# Approximate values from a learned model for known or invented materials (not simulated directly)

When Br at the O position (Br_{O}) in ZrTe₂O₆ (space group No. 84) (growth conditions giving the lowest defect formation energy) is calculated with ML-r²SCAN with HSE06 band edges (remark: further charges may be stable), the formation energy with Fermi level in mid gap is 1.5 eV.
We ran ML-r²SCAN with HSE06 band edges on F at the O position (F_{O}) in Rb₂WO₄ (dirubidium tungstate) (space group No. 12) (growth conditions giving the lowest defect formation energy) (remark: further charges may be stable) and found that its formation energy with Fermi level in mid gap is 0.9 eV.